# Learned estimates of DFT results for materials that may not exist (not first-principles results)

compound  symmetry  method  mean interband ε2 from 800 to 2500 nm
Pd-Ag-Al compound PdAg5Al2  Immm  ML-r2SCAN meta-GGA  31.1
HfV3Y4  Pmm2  ML-r2SCAN meta-GGA  31.6
chromium cobalt gallium nitride CrCo2GaN  P4/mmm  ML-r2SCAN meta-GGA  25.6
scandium silver nitride ScAgN2  P4/mmm  ML-r2SCAN meta-GGA  10.6
palladium titanium antimonide PdTi3Sb6  R-3  ML-r2SCAN meta-GGA  36.8
V-Rh-Zn compound V4Rh5Zn  Pmmm  ML-r2SCAN meta-GGA  52.3
calcium silver tin antimonide CaAg2Sn2Sb4  C2/m  ML-r²SCAN+rVV10  35.6
Sc8P3Se3Po  R-3m  ML-r2SCAN meta-GGA  18.5